# Properties predicted by machine learning (not first-principles results)

Crystal  Symmetry  System  Theory  Remark  Transition level above valence band (0/-1) [eV]
Ag2Se2O7  P-1  N on Se's site  ML-r²SCAN with HSE06 band edges  further charges may be stable  1.54
Gd24BiGa7O48  No. 8  mercury on the bismuth site  ML-HSE06  further charges may be stable  0.93
wurtzite-derived ZnTiN2  -  antisite nitrogen on the titanium sublattice  ML-HSE06  further charges may be stable  2.29
Ba3V2S8  No. 166  bromine on the sulfur site  ML-r²SCAN+rVV10 with HSE06 band edges  further charges may be stable  2.31
Hg2P2O7·2H2O  No. 2  silver on the mercury site  ML-r²SCAN with HSE06 band edges  further charges may be stable  1.98
Rb2CuVO4  No. 36  nitrogen on the oxygen site  ML-r²SCAN with HSE06 band edges  further charges may be stable  1.69
Cd2InSbP4  No. 82  tin on the indium site  ML-r²SCAN with HSE06 band edges  further charges may be stable  1.45
NdYB2N4  No. 155  antisite nitrogen on the neodymium sublattice  ML-DD-RSH-CAM  further charges may be stable; 4f levels left out  2.07
Ba4Sn3O10  No. 139  potassium on the barium site  ML-HSE06  further charges may be stable  0.48
Ba4Ca2TlIn2Cu3S12  No. 88  missing copper atom  ML-r²SCAN+rVV10 with HSE06 band edges  further charges may be stable  0.22
TlGe2PTe4  No. 160  carbon on the phosphorus site  ML-HSE06  further charges may be stable  0.00
CsLiThSe3  No. 63  antisite thorium on the lithium sublattice  ML-DD-RSH-CAM  further charges may be stable  3.78
Sc2SnSe4  No. 63  antisite selenium on the tin sublattice  ML-HSE06  further charges may be stable  0.42
Cu2ZnGeS4  I-42m  Se on S's site  ML-HSE06  further charges may be stable  1.81
hafnon (HfSiO4)  -  gadolinium on the hafnium site  ML-PBE0  further charges may be stable; 4f levels left out  0.80
Cd4TeSeS2  No. 121  arsenic on the tellurium site  ML-r²SCAN+rVV10 with HSE06 band edges  further charges may be stable  0.55
BaSnF6  No. 166  missing fluorine atom  ML-DD-RSH-CAM  further charges may be stable  8.71
Ca2Bi4TeS10  No. 164  phosphorus on the bismuth site  ML-DD-RSH-CAM  further charges may be stable  1.47
Th3BiSb3  R3c  Nb on Th's site  ML-r²SCAN+rVV10 with HSE06 band edges  further charges may be stable  0.27
SiO2  I-42d  Al on Si's site  ML-HSE06  further charges may be stable  1.63
Sb2(SO4)3  No. 14  cobalt on the antimony site  ML-HSE06  further charges may be stable  0.85
Cd3Se2S  No. 36  nitrogen on the sulfur site  ML-HSE06  further charges may be stable  0.33
SbI3  No. 148  chromium on the antimony site  ML-r²SCAN+rVV10 with HSE06 band edges  further charges may be stable  1.32
Ba5SrO6  C2/m  K on Ba's site  ML-r²SCAN with HSE06 band edges  further charges may be stable  0.39
BaAl(InO3)F2  No. 190  vanadium on the indium site  ML-DD-RSH-CAM  further charges may be stable  5.89
BaSb2B2O7  No. 155  calcium on the antimony site  ML-HSE06  further charges may be stable  0.81
Zn2LaAsN4  I-4  La vacancy  ML-HSE06  further charges may be stable  0.76
Zn2TaN3  No. 36  lithium on the zinc site  ML-DD-RSH-CAM  further charges may be stable  0.59
Lu4GeO8  C2/m  Tl on Lu's site  ML-DD-RSH-CAM  further charges may be stable  4.03
TiSnO4  No. 8  aluminum on the tin site  ML-r²SCAN with HSE06 band edges  further charges may be stable  0.71
BaCr4S7  No. 14  potassium on the barium site  ML-r²SCAN+rVV10 with HSE06 band edges  further charges may be stable  0.21
Zn2GeSnP4  No. 82  boron on the tin site  ML-HSE06  further charges may be stable  0.02